Surrogate-model predictions for possibly hypothetical materials (not calculations):

| Crystal | Symmetry | Method | Estimated bandgap energy [eV] |
|---|---|---|---|
| rhombohedral Cu$_8$AsAu$_8$Se$_{15}$ | R-3m, rhombohedral | ML-HSE06 | 0.00 |
| monoclinic rubidium mercury gold sulfide RbHgAuS$_2$ | P2/c, monoclinic | ML-HSEsol | 2.54 |
| tetragonal Mg$_4$Nb$_3$Ni$_6$PoPd$_6$ | I-42d, tetragonal | ML-HSE06 | 0.00 |
| La2(CN2)NI | Cmmm | ML-HSE06 | 2.63 |
| C7H8KPO3 | P21/c | ML-HSE06 | 5.16 |
| triclinic ordered Na$_{0.5}$Cs$_{2.5}$F$_4$ | P1, triclinic | ML-HSE06 | 3.45 |
| triclinic sodium ytterbium fluoride NaYbF$_4$ | P1, triclinic | ML-HSE06 | 6.36 |
| monoclinic C$_{14}$H$_{10}$F$_2$Se$_2$O$_2$ | P2$_1$/c, monoclinic | ML-HSE06 | 3.58 |
| trigonal strontium vanadium titanium oxide Sr$_3$VTi$_2$O$_9$ | P-3m1, trigonal | ML-HSE06 | 1.96 |
| monoclinic cesium plutonium oxide Cs$_5$PuO$_6$ | C2/m, monoclinic | ML-HSE06 | 3.22 |
| monoclinic strontium lithium tin oxide Sr$_5$Li$_2$SnO$_{10}$ | Cm, monoclinic | ML-GW (G0W0@r2SCAN) | 5.28 |
| Zn3Ta2N7 | Cmmm | ML-HSE06 | 0.00 |